Machine-learning estimates, not calculations

Within surrogate r²SCAN+rVV10, P6/mmm YCu5(0001) on R-3m RbNdS2(10-14) (remark: this method failed a lab check: work of separation) is found to have a separation work of 1 J m⁻².
Within surrogate r²SCAN+rVV10, a cubic PbTe (110)/trigonal HfSe2 (0001) stack is found to have a separation work of 0.4 J m⁻².
Within surrogate r²SCAN+rVV10, an orthorhombic Nb5B6 (010)/bcc W (110) stack is found to have a separation work of 5.1 J m⁻².
a hexagonal BaAg5 (10-10)/fcc Ag (110) stack was studied in surrogate r²SCAN+rVV10, where its separation work equals 2 J m⁻².
Within surrogate r²SCAN+rVV10, Al(001) on CaTiO3(001) (orthorhombic perovskite structure) (remark: this method failed a lab check: a work of adhesion's change between two substrates) is found to have an ideal work of separation (W_sep) of 1.1 J m⁻².
Within surrogate r²SCAN+rVV10, a tetragonal MoSi2 (001)/trigonal CaI2 (0001) stack (remark: this method failed a lab check: work of separation) is found to have a separation work of 0.3 J m⁻².
Within surrogate r²SCAN+rVV10, C2/m Ga2O3(100) on Pmn21 AgCd2GaS4(110) is found to have a separation work of 0.4 J m⁻².
a hexagonal TaSi2 (0001)/oP10-CrB4 (001) stack was studied in surrogate r²SCAN+rVV10, where its separation work equals 4.1 J m⁻².